Estimates, from a fitted model

For each compound: ML-estimated a-axis length [Å]; ML-estimated atomic volume [Å³]; ML-estimated bulk modulus [GPa]; ML-estimated elastic modulus E [GPa]; ML-estimated enthalpy of formation [eV/atom]
C14 Nb2SiCo3 | 5.24, 12.94, 240, 320, -0.44
Yb2B3Rh7 (P6/mmm) | 5.06, 13.36, 210, 190, -0.61
HoLiAg2 (Fm-3m) | 6.9, 20.0, 60, 51, -0.26
KCs2Au0.1Ag0.9F6 (Fm-3m) | 9.1, 19.47, 32, 36, -2.32
TbRh3P (Pm-3m) | 4.63, 15.51, 170, 180, -0.98
Li3TlMg (Pm-3m) | 5.45, 19.69, 26, 36, -0.21
Ti3Pd4 (R-3) | 8.4, 15.43, 160, 110, -0.60
Tm4Si2Se3O7 (I4_1/amd) | 9.2, 14.83, 120, 150, -3.11
Cu0.9Ni0.1Ge (P213) | 6.7, 14.80, 110, 130, -0.05
MgSnAg4 (F-43m) | 7.4, 18.49, 76, 90, -0.12
Rb8Tl10Bi (P4/nnc) | 10.6, 40.7, 16, 17, -0.26
TbFe2Si2 (I4/mmm) | 3.90, 15.36, 130, 190, -0.61
Ca2NbN3 (Fm-3m) | 6.4, 15.26, 100, 140, -1.34
ErAgC (P-62m) | 6.5, 16.10, 130, 160, -0.30
Nb2SiC (P63/mmc) | 3.17, 13.61, 210, 300, -0.62
CeSn3Au (I4/mmm) | 4.73, 25.2, 72, 71, -0.56